Rough figures, taken from calculations and perturbed at random

- monoclinic HfO2 (P21/c), Al_Hf-S_O complex: approximate HSE06 (remark: Al_Hf–S_O(+7) has rearranged away from the named sites; the host may rearrange around Al_Hf–S_O(+7); Al_Hf–S_O(+7) may not be converged; the host may rearrange around Al_Hf(+1); the host may rearrange around S_O(+6); S_O(+6) may not be converged; a level of Al_Hf–S_O may be missing) pair binding energy (Al_Hf(+1) + S_O(+6) → Al_Hf–S_O(+7)) 3.7 eV